Machine-learning estimates, not calculations

## TcP3(100)/ZnSiO3(100) interface
ML-estimated r2SCAN+rVV10 results
separation work: 0.87 J m-2

## ZnGa2Te4(100)/ThOTe(001) interface
ML-estimated r2SCAN+rVV10 results
separation work: 0.21 J m-2

## Pnma ScAlO3(001) on Pca21 ZrO2(110)
ML-estimated r2SCAN+rVV10 results
separation work: 2.51 J m-2

## PdGa(110)/Hf3Si2(100) interface
ML-estimated r2SCAN+rVV10 results
separation work: 3.8 J m-2

## Ta2Se3(10-1)/RbBr(100) interface
ML-estimated r2SCAN+rVV10 results
remark: this method failed a lab check: work of separation
separation work: 0.3 J m-2

## I4/mcm Hf2Si(211) on P63/mmc Zn(0001)
ML-estimated r2SCAN+rVV10 results
separation work: 2.55 J m-2

## Pnma FeB(001) on P63/mmc Tc(10-10)
ML-estimated r2SCAN+rVV10 results
separation work: 4.32 J m-2

## Sn(110)/InS(100) interface
ML-estimated r2SCAN+rVV10 results
remark: this method failed a lab check: work of separation
separation work: 0.5 J m-2

## Rh2S3(001)/BaF2(110) interface
ML-estimated r2SCAN+rVV10 results
separation work: 0.55 J m-2

## Cr3C2(001)/B13C2(01-12) interface
ML-estimated r2SCAN+rVV10 results
separation work: 5.52 J m-2

## Cr5B3(101)/RbHoSe2(10-14) interface
ML-estimated r2SCAN+rVV10 results
remark: this method failed a lab check: work of separation
separation work: 1.54 J m-2

## Ca(111) bonded to rock salt-structured LiF(110)
ML-estimated r2SCAN+rVV10 results
remark: this method failed a lab check: a work of adhesion's change between two substrates
ideal work of separation (W_sep): 0.59 J m-2

## BaS3(100)/rhombohedral InSe(0001) interface
ML-estimated r2SCAN+rVV10 results
separation work: 0.31 J m-2

## hexagonal La(0001)/WC(11-20) interface
ML-estimated r2SCAN+rVV10 results
separation work: 3.34 J m-2

## Im-3 IrP3(100) on Pbca PdSe2(001)
ML-estimated r2SCAN+rVV10 results
separation work: 0.51 J m-2

## NdTe(100)/CoPt(101) interface
ML-estimated r2SCAN+rVV10 results
separation work: 2.27 J m-2

## Bi2Ru2O7(100)/ZrS(001) interface
ML-estimated r2SCAN+rVV10 results
separation work: 1.66 J m-2

## Pb(111) on Ti-ended Ti2SnC(0001) (211 MAX structure)
ML-estimated r2SCAN+rVV10 results
remark: this method has passed no lab check, and failed one on pairs that react
ideal work of separation (W_sep): 2.62 J m-2

## CuPd(110) bonded to β-YF3-structured YF3(010)
ML-estimated r2SCAN+rVV10 results
remark: this method failed a lab check: a work of adhesion's change between two substrates
ideal work of separation (W_sep): 0.46 J m-2

## CuZn(110) bonded to CrB-structured NbB(111)
ML-estimated r2SCAN+rVV10 results
remark: this method has passed no lab check, and failed one on pairs that react
ideal work of separation (W_sep): 3.29 J m-2

## Sr(111) bonded to β-NaFeO2-structured LiGaO2(100)
ML-estimated r2SCAN+rVV10 results
remark: this method failed a lab check: a work of adhesion's change between two substrates
ideal work of separation (W_sep): 2.27 J m-2

## NbSe3(10-1)/Ta2O5(110) interface
ML-estimated r2SCAN+rVV10 results
remark: this method failed a lab check: work of separation
separation work: 0.38 J m-2

## P-4m2 AlInAs2(001) [zincblende (100)] on Fm-3m LiBr(100)
ML-estimated r2SCAN+rVV10 results
separation work: 0.25 J m-2

## R-3m LiPb(11-20) on P63/mmc Mg(0001)
ML-estimated r2SCAN+rVV10 results
separation work: 1 J m-2

## Fm-3m Ag(111) on C2/c Al2Ge2O7(110)
ML-estimated r2SCAN+rVV10 results
remark: this method failed a lab check: work of separation
separation work: 0.9 J m-2

## HfPdSn(100)/Si(100) interface
ML-estimated r2SCAN+rVV10 results
separation work: 2.46 J m-2

## WC(10-10)/PdSi(111) interface
ML-estimated r2SCAN+rVV10 results
separation work: 3.07 J m-2

## VTc(100)/Cu2GeTe3(101) interface
ML-estimated r2SCAN+rVV10 results
separation work: 3.19 J m-2

## hexagonal YSi2(10-11)/BaSnO3(100) interface
ML-estimated r2SCAN+rVV10 results
remark: this method failed a lab check: work of separation
separation work: 1.68 J m-2

## In(101)/Ta3B2(100) interface
ML-estimated r2SCAN+rVV10 results
separation work: 2.73 J m-2

## Pnma IrGe(001) on Im-3m Li(110)
ML-estimated r2SCAN+rVV10 results
separation work: 2.58 J m-2

## Cmcm BaPd(010) on P63/mmc Ta2GaC(0001)
ML-estimated r2SCAN+rVV10 results
separation work: 1.42 J m-2